ML estimates for possibly hypothetical materials (not first-principles results):

| crystal | space group | method | Poisson ratio |
|---|---|---|---|
| Mn₅Ga₅SiGe₃ | Pmm2 | ML-DFT-r2SCAN | 0.207 |